Crystal  Symmetry  Method  Remark  Predicted bandgap [eV]
Sc2OsIrO8  P2/m, no. 10  ML-HSE06 hybrid DFT  -  0.78
ordered Hf0.5Zr0.5CoSb  P-4m2, no. 115  ML-G0W0 with spin-orbit coupling  -  1.26
CuHgAlTe3  C2221, no. 20  ML-HSE06 hybrid DFT  -  1.30
ZnCrSnTe4  Imma, no. 74  ML-HSE06 hybrid DFT  -  0.00
Sr3CoInO6  R-3c, no. 167  ML-HSE06 hybrid DFT  -  4.24
Ba8MgSn7O16  Cm, no. 8  ML-HSE06 hybrid DFT  -  1.77
LaTi2(P2O7)2  C2/c  ML-HSE06 hybrid DFT  -  2.44
ZrTi2Se4  C2/m, no. 12  ML-HSE06 hybrid DFT  -  0.00
RbTlCr2O8  R3, no. 146  ML-HSE06 hybrid DFT  -  3.41
NH4In4ClBr4  P21/m, no. 11  ML-DD-RSH-CAM with spin-orbit coupling  -  2.39
CsSnSb  P63mc, no. 186  ML-DD-RSH-CAM with spin-orbit coupling  -  0.71
TlScCl4  P-1, no. 2  ML-HSE06 hybrid DFT  -  4.27
K2NaRh3F12  R-3m, no. 166  ML-HSE06 hybrid DFT  -  3.41
YGeSbO5  Pbca, no. 61  ML-DD-RSH-CAM with spin-orbit coupling  -  5.54
K3LiRhO4  C2/c, no. 15  ML-HSE06 hybrid DFT  -  2.52
Pr7SbSi6O24  R3, no. 146  ML-HSE06 hybrid DFT  4f levels left out  5.05
Zn14TiSe16  Pma2, no. 28  ML-HSE06 hybrid DFT  -  2.16
beryllium dihydride  Ibam, no. 72  ML-HSE06 hybrid DFT  -  6.61
K2H22C30N6O9  R3m  ML-DD-r2SCANH with spin-orbit coupling  -  4.72
Pr2VBiO7  I41/amd, no. 141  ML-HSE06 hybrid DFT  4f levels left out  3.93
Mg3VO4  P63/mmc  ML-HSE06 hybrid DFT  -  2.97
Li4CeO4  Cmcm, no. 63  ML-HSE06 hybrid DFT  -  4.05
Na2HgSiTe3S  Cm, no. 8  ML-HSE06 hybrid DFT  -  1.68
Ag8C7SeS7N  P-1, no. 2  ML-G0W0 with spin-orbit coupling  -  1.56